Machine-learning estimates for real and hypothetical materials:

With ML-RPBE, we obtain for the (10-14) surface of RbCr5S8 in R-3c a S adsorption energy (RPBE) of -0.01 eV.
With ML-r2SCAN+rVV10, we obtain for melt-quenched amorphous (Ga<sub>2</sub>O<sub>3</sub>)<sub>0.379</sub>(HfO<sub>2</sub>)<sub>0.51</sub>(ZnO)<sub>0.11</sub> (remark: a learned potential made the glass) an energy of formation from the elements of -2.67 eV/atom.
With ML-HSE06, we obtain for Cs<sub>2</sub>Se<sub>2</sub>O<sub>7</sub> in P1 an estimated electronic band gap of 5.50 eV.
With ML-r2SCAN+rVV10 with HSE06 band edges, we obtain for orthorhombic Ag<sub>5</sub>SbS<sub>4</sub> (010)/rhombohedral KNdTe<sub>2</sub> (0001) (remark: 4f levels left out) a valence band offset ΔE<sub>v</sub> (positive if lower in KNdTe<sub>2</sub>) of -1.72 eV.